Estimates for ideal, clean interfaces

crystal & functional & remark & work of separation [J/m²] \\
\hline
Tl(0001) (P6₃/mmc)/HgIn(112̄0) (R3̄m) interface & ML-estimated r2SCAN+rVV10 & - & 0.9 \\
MgAg(110) (Pm3̄m)/B₁₃C₂(011̄2) (R3̄m) interface & ML-estimated r2SCAN+rVV10 & - & 2.7 \\
ZrB₁₂(100) (Fm3̄m)/Nb₃Au(100) (Pm3̄n) interface & ML-estimated r2SCAN+rVV10 & - & 5.5 \\
P6/mmm TiB2(10-11) on P42/mnm CoF2(100) & ML-estimated r2SCAN+rVV10 & this method failed a lab check: work of separation & 1.5 \\
Pm(0001) (P6₃/mmc)/HfO₂(100) (P4₂/nmc) interface & ML-estimated r2SCAN+rVV10 & this method failed a lab check: work of separation & 1.7 \\
LaRu₂(110) (Fd3̄m)/InTaO₄(110) (P2/c) interface & ML-estimated r2SCAN+rVV10 & this method failed a lab check: work of separation & 2.7 \\
YB₂(101̄1) (P6/mmm)/PbS(110) (Fm3̄m) interface & ML-estimated r2SCAN+rVV10 & this method failed a lab check: work of separation & 1.7 \\
Ga(010) bonded to Pb-terminated tetragonal perovskite-type PbTiO₃(100) & ML-estimated r2SCAN+rVV10 & this method failed a lab check: a work of adhesion's change between two substrates & 0.6 \\
YCo₅(101̄0) (P6/mmm)/CdCN₂(112̄0) (R3̄m) interface & ML-estimated r2SCAN+rVV10 & this method failed a lab check: work of separation & 1.7 \\
Y₂BiO₂(103) (I4/mmm)/Nb₃Si(100) (P4₂/n) interface & ML-estimated r2SCAN+rVV10 & - & 1.9 \\
Tl(0001) on YTaO4(010) (M′-fergusonite structure) & ML-estimated r2SCAN+rVV10 & this method failed a lab check: a work of adhesion's change between two substrates & 0.5 \\
Cu₂ZnGeSe₄(001) (I4̄2m)/NdScO₃(101) (Pnma) interface & ML-estimated r2SCAN+rVV10 & - & 1.1 \\
YPd₃(100) (Pm3̄m)/Ge(100) (Fd3̄m) interface & ML-estimated r2SCAN+rVV10 & this method failed a lab check: work of separation & 3.7 \\
AgMg(110) bonded to lithiophosphate-type Li₃PO₄(010) & ML-estimated r2SCAN+rVV10 & this method failed a lab check: a work of adhesion's change between two substrates & 0.5 \\
Im-3m Nb(111) on Fm-3m Ir2P(111) & ML-estimated r2SCAN+rVV10 & - & 6.1 \\
Ru(101̄1) (P6₃/mmc)/GaPO₄(0001) (P3₁21) interface & ML-estimated r2SCAN+rVV10 & this method failed a lab check: work of separation & 2.2 \\
V₃B₄(001) (Immm)/MoSi₂(101) (I4/mmm) interface & ML-estimated r2SCAN+rVV10 & - & 4.6 \\
LaSn₃(100) (Pm3̄m)/HoN(100) (Fm3̄m) interface & ML-estimated r2SCAN+rVV10 & this method failed a lab check: work of separation & 1.5 \\
ThNi₂(101̄0) (P6/mmm)/PtIn₂(111) (Fm3̄m) interface & ML-estimated r2SCAN+rVV10 & - & 2.7 \\
CaZrO₃(010) (Pnma)/BaZnOS(010) (Cmcm) interface & ML-estimated r2SCAN+rVV10 & - & 0.7 \\
HfIr₃(110) (Pm3̄m)/Hf₅Te₄(110) (I4/m) interface & ML-estimated r2SCAN+rVV10 & - & 3.2 \\
Zr(0001) (P6₃/mmc)/Rb₂Te(111) (Fm3̄m) interface & ML-estimated r2SCAN+rVV10 & this method failed a lab check: work of separation & 0.7 \\
SrO(100) (Fm3̄m)/InBr(010) (Cmcm) interface & ML-estimated r2SCAN+rVV10 & - & 0.4 \\
VNi₃(001) (I4/mmm)/NbRh₃(100) (Pm3̄m) interface & ML-estimated r2SCAN+rVV10 & - & 5.2 \\